Machine-learning estimates for materials that may not exist:

Calculations on ScBiSe3 (P21/m) with ML-r2SCAN+rVV10 yield a mean phonon frequency of 132 cm-1.
Calculations on In2GaSi3Ag3S12 (P1) with ML-DFT (r2SCAN) yield a mean phonon frequency of 232 cm-1.
With ML-r2SCAN+rVV10, we obtain for Cu(Se2)4 (P2/m) a mean phonon frequency of 133 cm-1.
With ML-r2SCAN+U, we obtain for SmPt(SeO3)2Cl (P-1) a mean phonon frequency of 331 cm-1.
Calculations on NaInSi2O6 (C2/c) with ML-DFT (r2SCAN) yield a mean phonon frequency of 458 cm-1.
With ML-DFT (r2SCAN), we obtain for B6C3N2 (R-3m) a mean phonon frequency of 799 cm-1.
With ML-r2SCAN+rVV10, we obtain for K2AgYCl6 (P21/c) a mean phonon frequency of 128 cm-1.
Calculations on lanthanum oxide (P-3m1) with ML-DFT (r2SCAN) yield a mean phonon frequency of 250 cm-1.
With ML-DFT (r2SCAN), we obtain for Ni15CaO16 (P4/mmm) a mean phonon frequency of 327 cm-1.
Calculations on La3Ag3Sb4 (I-43d) with ML-DFT (r2SCAN) yield a mean phonon frequency of 102 cm-1.
With ML-DFT (r2SCAN), we obtain for Cd2RhTaO6 (R3) a mean phonon frequency of 330 cm-1.
With ML-r2SCAN+U, we obtain for Ba3FeRhO6 (R-3c) a mean phonon frequency of 276 cm-1.
Calculations on Zn2TeO3 (C2/c) with ML-r2SCAN+U yield a mean phonon frequency of 291 cm-1.
Calculations on Rb2Cu2Ge4O11 (P-3c1) with ML-DFT (r2SCAN) yield a mean phonon frequency of 362 cm-1.
With ML-r2SCAN+U, we obtain for Rb2PbP2O7 (Pmma) a mean phonon frequency of 402 cm-1.
With ML-DFT (r2SCAN), we obtain for ordered Ba3.5Sr0.5CaAlF13 (Pm) a mean phonon frequency of 242 cm-1.
Calculations on Co2SiO4 (Pnma) with ML-r2SCAN+U yield a mean phonon frequency of 420 cm-1.
Calculations on FeVSi2O6 (Pbca) with ML-r2SCAN+U yield a mean phonon frequency of 474 cm-1.
Calculations on Cu4BiCl5F8 (P-1) with ML-DFT (r2SCAN) yield a mean phonon frequency of 218 cm-1.
Calculations on Rb3HgH5 (I4/mcm) with ML-r2SCAN+U+rVV10 yield a mean phonon frequency of 470 cm-1.
Calculations on Sr7Ca8LaAs16 (P-6m2) with ML-r2SCAN+rVV10 yield a mean phonon frequency of 138 cm-1.
Calculations on SiBr3F (Pnma) with ML-DFT (r2SCAN) yield a mean phonon frequency of 206 cm-1.
Calculations on CaNi3Se4 (R-3m) with ML-DFT (r2SCAN) yield a mean phonon frequency of 157 cm-1.
Calculations on barium fluoride (P42/mnm) with ML-DFT (r2SCAN) yield a mean phonon frequency of 172 cm-1.